Surrogate-model predictions

Compound, Functional, Remark, Result
Na(110) (Im3̄m)/YSi(010) (Cmcm) interface, surrogate r²SCAN+rVV10, -, work of separation per unit area 0.7 J/m²
P-421c Pd4S(110) on P-4m2 HgCdTe2(100) [zincblende (110)], surrogate r²SCAN+rVV10, this method failed a lab check: work of separation, work of separation per unit area 1.8 J/m²
IrO₂(110) (P4₂/mnm)/NbSe₂(0001) (P6₃/mmc) interface, surrogate r²SCAN+rVV10, -, work of separation per unit area 0.5 J/m²
Cr(111) (Im3̄m)/TaVO₅(101) (Pnma) interface, surrogate r²SCAN+rVV10, this method failed a lab check: work of separation, work of separation per unit area 2 J/m²
Ru(0001)/Mo₂C(110) (ζ-Fe2N structure), surrogate r²SCAN+rVV10, "this method has passed no lab check, and failed one on pairs that react", interface separation energy 4.6 J/m²
La(001)/Ta₂O₅(100) (B-type pentoxide structure), surrogate r²SCAN+rVV10, this method failed a lab check: a work of adhesion's change between two substrates, interface separation energy 1.9 J/m²
BaSe(100) (Fm3̄m)/Mg₂NF(001) (I4₁/amd) interface, surrogate r²SCAN+rVV10, -, work of separation per unit area 0.6 J/m²
P-3m1 Pd3P2S8(0001) on Fm-3m SrF2(111), surrogate r²SCAN+rVV10, -, work of separation per unit area 0.1 J/m²
R-3m PdCoO2(01-12) on Pm-3m VTc(110), surrogate r²SCAN+rVV10, -, work of separation per unit area 3.6 J/m²
ZnF₂(100) (P4₂/mnm)/HfSiO₄(110) (I4₁/amd) interface, surrogate r²SCAN+rVV10, -, work of separation per unit area 2.1 J/m²
YPd₃(110) (Pm3̄m)/CuAu₃(100) (Pm3̄m) interface, surrogate r²SCAN+rVV10, -, work of separation per unit area 3.2 J/m²
PrHg(111) (Pm3̄m)/TiSb₂(112) (I4/mcm) interface, surrogate r²SCAN+rVV10, -, work of separation per unit area 2.4 J/m²
SrPd₂(111) (Fd3̄m)/CoSi₂(111) (Fm3̄m) interface, surrogate r²SCAN+rVV10, -, work of separation per unit area 2.2 J/m²
NbGe₂(101̄0) (P6₂22)/CuInS₂(101) (I4̄2d) interface, surrogate r²SCAN+rVV10, this method failed a lab check: work of separation, work of separation per unit area 1.5 J/m²
HfTe₂(0001) (P3̄m1)/Fe₃O₄(110) (Fd3̄m) interface, surrogate r²SCAN+rVV10, -, work of separation per unit area 0.6 J/m²
LaRh(001) (Cmcm)/Rh₂P(111) (Fm3̄m) interface, surrogate r²SCAN+rVV10, -, work of separation per unit area 2.7 J/m²